Rough figures, taken from calculations and perturbed at random.

Estimated pair binding energy for neutral defects (isolated defects minus complex) for the Na–Ag complex (Na(Cd)–Ag(Cd)) in cadmium telluride CdTe (approximate hybrid DFT (HSE06)): about 0.94 eV.
For the Ge–As complex (Ge(Si)–As(Si)) in Si, the pair binding energy for neutral defects (isolated defects minus complex) at the approximate hybrid DFT (HSE06) level of theory is 0.1 eV.
Q: What is the approximate hybrid DFT (HSE06) pair binding energy for neutral defects (isolated defects minus complex) for the Be–Be complex (Be(Si)–Be(Si)) in 4H-SiC (remark: Be_Si–Be_Si(0) may not be converged; Be_Si–Be_Si can rearrange into a lower defect)? A: about 0.52 eV.
With exchange and correlation described by approximate hybrid DFT (HSE06), the pair binding energy for neutral defects (isolated defects minus complex) for the vacancy–O complex (V(Ca)–O(F)) in fluorite CaF2 (remark: the host may rearrange around O_F–v_Ca(-1); O_F–v_Ca can rearrange into a lower defect; the host may rearrange around v_Ca(0)) is 0.80 eV.
Method: approximate hybrid DFT (HSE06); property: pair binding energy for neutral defects (isolated defects minus complex); structure: the O–F complex (O(i)–F(O)) in A-La2O3 (remark: the host may rearrange around F_O–O_i(0); a level of F_O(0) may be missing); value: 2.45 eV.
The approximate hybrid DFT (HSE06) pair binding energy for neutral defects (isolated defects minus complex) for the Li–Na complex (Li(i)–Na(Zn)) in zinc oxide ZnO (remark: a level of Na_Zn may be missing) is 3.4 eV.
